* Ca<sub>3</sub>Pd<sub>3</sub>Sn<sub>8</sub> (I-4m2): ML-r²SCAN bulk modulus 63 GPa
* BaCrTiO<sub>6</sub> (P312): ML-r2SCAN+U shear modulus 36.3 GPa
* BAu<sub>2</sub>O<sub>6</sub>(1 0 3) slab (I4/mmm): ML-r2SCAN+rVV10 work function 6.94 eV
* crystalline NbTaC2 on amorphous Al2O3: ML-r²SCAN (remark: a learned potential made the glass; this method failed a lab check) effective work function 3.92 eV
* cobalt dichloride (CoCl<sub>2</sub>) (Pnma), for T = 300 K: ML-r2SCAN+U isotopically pure lattice thermal conductivity 2.86 W/(m K)
* Sc<sub>3</sub>SiS<sub>2</sub> (P6<sub>3</sub>/mmc): ML-r²SCAN shear modulus 62 GPa
* Zn<sub>3</sub>ZrS<sub>5</sub>(2 1 0) slab (Pmn2<sub>1</sub>), from the bulk band edges: ML-r2SCAN+rVV10 ionization potential 6.05 eV
* film of BaNbO<sub>3</sub>(110) (Pm-3m) on copper(I) chloride (110) (F-43m): ML-r2SCAN+rVV10 (remark: this method failed a lab check) work of separation 1.16 J/m²
* CuNiCoFeO<sub>4</sub> (P2<sub>1</sub>/c), point defect Ni<sub>Fe</sub>: ML-r2SCAN with HSE06 band edges (remark: further charges may be stable) transition level above valence band (0/-1) 1.21 eV
* barium(110) on Ca-terminated calcium stannate (010) (orthorhombic perovskite structure): ML-r2SCAN+rVV10 (remark: this method failed a lab check) work of separation 1.11 J/m²
* ZnHf(BO3)2 (R-3): ML-r²SCAN mean lattice thermal conductivity with one isotope of each element at 300 K by the Boltzmann equation in r2SCAN 6.0 W/(m K)
* ScW<sub>2</sub>N<sub>4</sub> (Pnnm): ML-LDA formation energy -1.10 eV/atom